{"compound": "AgNa2S4", "space_group": "P2_1/c", "method": "ML-r²SCAN", "predicted volume deformation potential of the band gap aV [eV]": 0.8}
{"compound": "NaSbP2O8", "space_group": "P-3", "method": "ML-r²SCAN", "predicted volume deformation potential of the band gap aV [eV]": -0.5}
{"compound": "S3Si7", "space_group": "Im-3m", "method": "ML-r²SCAN", "predicted volume deformation potential of the band gap aV [eV]": 1.5}
{"compound": "CaAs2O6", "space_group": "P-31m", "method": "ML-r²SCAN", "predicted volume deformation potential of the band gap aV [eV]": -6.8}
{"compound": "Li3WOS4H", "space_group": "Pmn2_1", "method": "ML-r²SCAN+rVV10", "predicted volume deformation potential of the band gap aV [eV]": 1.2}
{"compound": "La6Mn3Ag15O26", "space_group": "C2/m", "method": "ML-r²SCAN", "predicted volume deformation potential of the band gap aV [eV]": 0.4}
{"compound": "Ga2SiV12S24", "space_group": "Imm2", "method": "ML-r²SCAN", "predicted volume deformation potential of the band gap aV [eV]": 1.1}
{"compound": "Bi3Lu15Se8O19", "space_group": "Cm", "method": "ML-r²SCAN", "predicted volume deformation potential of the band gap aV [eV]": 0.3}
{"compound": "C22H18Cs4N4O8", "space_group": "P-1", "method": "ML-r²SCAN+rVV10", "predicted volume deformation potential of the band gap aV [eV]": 0.8}
{"compound": "SrBiVO5", "space_group": "P-1", "method": "ML-r²SCAN", "predicted volume deformation potential of the band gap aV [eV]": 1.2}
{"compound": "LiSb5O8", "space_group": "P-1", "method": "ML-r²SCAN", "predicted volume deformation potential of the band gap aV [eV]": 2.2}
{"compound": "Nb3Mn3TbP6O29", "space_group": "R3", "method": "ML-r²SCAN+U", "remark": "4f levels left out", "predicted volume deformation potential of the band gap aV [eV]": 3.4}
{"compound": "C7H5CuN4S", "space_group": "P2_1/c", "method": "ML-r²SCAN+rVV10", "predicted volume deformation potential of the band gap aV [eV]": 0.2}
{"compound": "bismuth telluride", "space_group": "I-4m2", "method": "ML-r²SCAN+rVV10", "predicted volume deformation potential of the band gap aV [eV]": 3.6}
{"compound": "Zr4MgN6", "space_group": "Cmcm", "method": "ML-r²SCAN", "predicted volume deformation potential of the band gap aV [eV]": 2.5}
{"compound": "Al2Ru3Si3", "space_group": "P-1", "method": "ML-r²SCAN", "predicted volume deformation potential of the band gap aV [eV]": -0.2}
{"compound": "ZnCdSi2Sb4", "space_group": "I-4", "method": "ML-r²SCAN", "predicted volume deformation potential of the band gap aV [eV]": -4.7}
{"compound": "PdLi4GeO6", "space_group": "C2", "method": "ML-r²SCAN", "predicted volume deformation potential of the band gap aV [eV]": -1.4}
{"compound": "GeB3Sb", "space_group": "P-3m1", "method": "ML-r²SCAN+rVV10", "predicted volume deformation potential of the band gap aV [eV]": 2.8}
{"compound": "PdInO3", "space_group": "P-1", "method": "ML-r²SCAN+U", "predicted volume deformation potential of the band gap aV [eV]": -0.4}
{"compound": "TaRb2SbO6", "space_group": "Fm-3m", "method": "ML-r²SCAN", "predicted volume deformation potential of the band gap aV [eV]": -9.9}
{"compound": "MnLiP", "space_group": "P4/nmm", "method": "ML-r²SCAN", "predicted volume deformation potential of the band gap aV [eV]": 2.4}
{"compound": "SnY2F8", "space_group": "C2/m", "method": "ML-r²SCAN", "predicted volume deformation potential of the band gap aV [eV]": -0.5}
{"compound": "VAlFe2O6", "space_group": "Pca2_1", "method": "ML-r²SCAN+U", "predicted volume deformation potential of the band gap aV [eV]": 1.8}
{"compound": "Ge6H10N3O11P2Tb", "space_group": "C2/c", "method": "ML-r²SCAN+rVV10", "remark": "4f levels left out", "predicted volume deformation potential of the band gap aV [eV]": 0.7}
{"compound": "HgMn6Mg2Ba3Se12", "space_group": "C2", "method": "ML-r²SCAN+rVV10", "predicted volume deformation potential of the band gap aV [eV]": 1.5}
{"compound": "ZnVMnTaCa8I16", "space_group": "P2_1", "method": "ML-r²SCAN+U", "predicted volume deformation potential of the band gap aV [eV]": 1.1}
{"compound": "Ti3Br7", "space_group": "P2_1/c", "method": "ML-r²SCAN+U", "predicted volume deformation potential of the band gap aV [eV]": 0.4}
{"compound": "TiPtBa2O6", "space_group": "P2_1/c", "method": "ML-r²SCAN", "predicted volume deformation potential of the band gap aV [eV]": -3.1}
{"compound": "bismuth nickel manganese oxide", "space_group": "R3", "method": "ML-r²SCAN+U", "predicted volume deformation potential of the band gap aV [eV]": -2.0}
{"compound": "CsC4O3N2H4I", "space_group": "P-1", "method": "ML-r²SCAN", "predicted volume deformation potential of the band gap aV [eV]": 0.1}
{"compound": "Cu3LaS3", "space_group": "R-3", "method": "ML-r²SCAN", "predicted volume deformation potential of the band gap aV [eV]": 0.3}